A fitted model's guesses for real and hypothetical materials:

| formula | functional | Schottky barrier height for electrons [eV] |
|---|---|---|
| Bi(0001) on BaWO4(001) (scheelite structure) | ML-r²SCAN+rVV10 with HSE06 band edges | 2.36 |